Values estimated by a neural network for known or invented materials:

Mg3N3Y (Pnma) was studied in ML-r²SCAN, where its formation energy per atom equals -1.11 eV per atom. Within ML-r²SCAN, CGeY3 (Pm-3m) is found to have a formation energy per atom of -0.68 eV per atom. Within ML-r²SCAN, Au2CrMnCo2Al2 (P-4m2) is found to have a formation energy per atom of -0.26 eV per atom. O6PtRa2Th (Fm-3m) was studied in ML-r²SCAN, where its formation energy per atom equals -2.69 eV per atom.